ML-r²SCAN+rVV10 with HSE06 band edges gives the Li_Sr defect in SrMg₂As₂ (space group P-3m1) (Δμ at the growth limit of lowest defect ΔHf) (remark: further charges may be stable) a formation energy with the Fermi level at midgap of 0.4 eV. ML-r²SCAN gives Ni₉Ge₂Pd₁₀Au₃ (space group P1) a predicted electronic band gap of 0.0 eV. ML-RPBE gives the (110) surface of V2Co2SnGeRh2 (space group Pnma) an energy of hydrogen adsorption with the revised Perdew–Burke–Ernzerhof (RPBE) functional of -0.5 eV. ML-r²SCAN predicts that a (001)-oriented RbBaCaH₃S surface (space group P4/nmm) has an ionization energy of 3.8 eV. ML-HSE06 + SOC predicts that Ga₀.₅₆₂₅In₀.₄₃₇₅As/Ga₀.₆₈₇₅In₀.₃₁₂₅P (substrate: In₀.₃₇₅Al₀.₆₂₅As(001)) (remark: this method failed a lab check) has a ΔEv (In₀.₄₃₇₅Ga₀.₅₆₂₅As relative to In₀.₃₁₂₅Ga₀.₆₈₇₅P) of 0.2 eV. ML-r²SCAN predicts that Sr₃La₃Cu₁₆Si₇ (space group Fm-3m) has an electron-phonon resistivity at 300 K of 52 micro-ohm cm. ML-HSE06 predicts that BaPuCl₆ (space group R-3) has a high-frequency dielectric constant ε∞ of 3.1. ML-r²SCAN gives the (11-22) surface of Mg2Pd3In3 (space group P63/mcm) an E_vac − EF of 4.1 eV. ML-r²SCAN with HSE06 band edges gives F on O's site in Zn2As2O7 (space group C2/c) (in the growth that favours it most) (remark: further charges may be stable) a formation energy with the Fermi level at midgap of 0.5 eV. ML-r²SCAN and HSE06 gives Ag3MnF6 (space group P21/c) a low-frequency dielectric constant of 8. ML-r²SCAN predicts that K3Dy2O2F8 (space group C2/m) has a hole effective mass of 26 m_e. ML-HSE06 predicts that interstitial H in Mg2C (space group Fm-3m) (remark: further charges may be stable) has an ε(+/0) − Ev of 1.3 eV. ML-r²SCAN predicts that Mn₂VGa (space group Fm-3m) has a Drude plasma energy ħΩ_p of 4.4 eV. ML-r²SCAN+rVV10 predicts that Ta₂VSe₂S₄ (space group R3m) has a bulk modulus B of 48 GPa. ML-r²SCAN+rVV10 with HSE06 band edges predicts that the Hᵢ defect in zinc tin antimonide (space group I-42d) (Δμ at the growth limit of lowest defect ΔHf) (remark: further charges may be stable) has a formation energy with the Fermi level at midgap of 1.8 eV. ML-r²SCAN gives Cr3Tl on amorphous ZrO2 (remark: a learned potential made the glass) an unrelaxed Wad of 0.9 J m-2.